Right, the ML-estimated work function of HgGaH5Br3N2 is 4.82 eV.